Approximate values from a learned model:

Task: estimate the ML-DFT-r2SCAN result for ThAgNS [P4/nmm].
Answer: density of states effective mass for electrons 0.4 m₀

Q: What does ML-r²SCAN shifted to the HSE06 gap give for monoclinic Sr$_{2}$LaVO$_{6}$ [C2/m, #12]?
A: The birefringence at a wavelength of 589 nm is 0.04.

Q: What does ML-DFT-r2SCAN give for trigonal ScCuGeSi [P3m1, #156]?
A: The imaginary part of the dielectric constant due to interband transitions at 1.25 eV is 26.

Q: What does ML-DFT-r2SCAN give for Ca3AsN [Pm-3m]?
A: The width of the largest phonon bandgap is 8 1/cm.

Q: What does ML-DFT-r2SCAN give for tetragonal La$_{2}$ScGa [P4/mmm, #123]?
A: The volume-normalized absorption cross section of a small nanosphere in water (400–700 nm) is 16 μm²/μm³.

Task: estimate the ML-DFT-r2SCAN result for ZrHf3Ni4 [Pmmm].
Answer: imaginary part of the dielectric constant due to interband transitions at 1.5 eV 16

Task: estimate the ML-DFT-r2SCAN result for orthorhombic TlZr$_{2}$S$_{4}$ [Pnma, #62].
Answer: volume per atom 24 Å^3/atom

Q: What does ML-r²SCAN + SOC give for monoclinic Ba$_{2}$Tl$_{3}$AtSO$_{2}$ [P2$_{1}$/c, #14]?
A: The r2SCAN band gap with spin-orbit coupling is 1.5 eV.

Task: estimate the ML-DFT-r2SCAN result for tetragonal TaSi$_{9}$GeMo$_{4}$ [P4/mmm, #123].
Answer: ħω_p (max) 3.2 eV

Task: estimate the ML-DFT-r2SCAN result for tetragonal AlPd$_{4}$Zn$_{3}$ [I4/mmm, #139].
Answer: Poisson's ratio ν 0.35

Q: What does ML-DFT-r2SCAN give for orthorhombic La$_{2}$Si$_{6}$Mo$_{3}$Rh$_{7}$ [Imm2, #44]?
A: The ρ$_{0}$ × λ is 31 ×10⁻¹⁶ Ω m².

Q: What does ML-r²SCAN+rVV10 give for PrIn2Se7 [Imma]?
A: The density of states at the Fermi level is 0.16 per eV per atom.

Q: What does ML-r²SCAN+rVV10 give for tetragonal Rb$_{2}$HfBr$_{5}$Cl [I4mm, #107]?
A: The m$_{e}$*[001] is 2.5 m₀.

Q: What does ML-r²SCAN + SOC give for tetragonal Ba$_{3}$PN [P4/mbm, #127]?
A: The spin splitting ΔE$_{VB}$ is 0.0 meV.

Q: What does ML-r²SCAN+U give for tetragonal Sr$_{2}$NiGe$_{2}$O$_{7}$ [P-42$_{1}$m, #113]?
A: The volume per atom is 15 Å^3/atom.

Task: estimate the ML-DFT-r2SCAN result for tetragonal W$_{2}$RhIr$_{9}$ [P4/mmm, #123].
Answer: minimum unscreened ħω_p over polarizations 3.8 eV

Task: estimate the ML-DFT-r2SCAN result for Co$_{64}$Zr$_{29}$Cr$_{7}$ glass (remark: a learned potential made the glass).
Answer: mean bond length ⟨d⟩ 2.73 Å

Q: What does ML-r²SCAN+rVV10 shifted to the HSE06 gap give for orthorhombic C$_{15}$H$_{13}$Cl$_{4}$Br$_{3}$Zn [Imm2, #44]?
A: The optical birefringence (λ → ∞) is 0.18.

Task: estimate the ML-DFT-r2SCAN result for CaScIrO6 [P1].
Answer: P-wave velocity V$_{P}$ 5.5 km/s

Q: What does ML-r²SCAN+rVV10 give for BiSnS3 [P21/m]?
A: The Poisson's ratio ν is 0.33.

Q: What does ML-DFT-r2SCAN give for orthorhombic Sr$_{6}$HfO$_{8}$ [Imma, #74] (at 300 kelvin)?
A: The phonon frequency at which cumulative κ$_{lat}$ reaches 50% of the total is 51 1/cm.

Q: What does ML-DFT-r2SCAN give for rhombohedral Sn$_{2}$Co$_{3}$P [R-3m, #166]?
A: The colour parameter L* is 75.

Task: estimate the ML-DFT-r2SCAN result for KYGeS4 [P21, monoclinic].
Answer: width of the largest phonon bandgap 55 1/cm

Q: What does ML-r²SCAN + SOC give for Mg2SnSe4 [Fd-3m]?
A: The CB spin-splitting coefficient α is 0.000 eV Å.

Q: What does ML-r²SCAN+U shifted to the HSE06 gap give for monoclinic MgV$_{3}$Sb$_{2}$S$_{8}$O [C2, #5]?
A: The ideal PCE at 0.5 μm absorber thickness (direct transitions only) is 26 %.

Q: What does ML-DFT-r2SCAN give for Sc2AlBi [Cmcm, orthorhombic]?
A: The 550 nm reflectance is 46 %.

Q: What does ML-DFT-r2SCAN give for tetragonal YTaRu$_{2}$ [P4/mmm, #123]?
A: The 650 nm reflectance is 53 %.

Q: What does ML-r²SCAN+rVV10 give for orthorhombic Y$_{4}$BiSe$_{3}$ [Cmmm, #65]?
A: The Poisson's ratio ν is 0.27.

Q: What does ML-DFT-r2SCAN give for cubic Ni$_{3}$NF$_{3}$ [Pm-3m, #221]?
A: The Poisson's ratio ν is 0.29.

Q: What does ML-r²SCAN+U give for tetragonal Cs$_{3}$NiF$_{7}$ [P4/mbm, #127]?
A: The density of states effective mass for electrons is 17 m₀.

Task: estimate the ML-DFT-r2SCAN result for GeMnHfSe4 [Imma].
Answer: vibrational free energy at 100 K 18 meV per atom

Task: estimate the ML-DFT-r2SCAN result for B12H6PdC11 [P1] (at 300 K).
Answer: κ$_{L}$ 28 W/m·K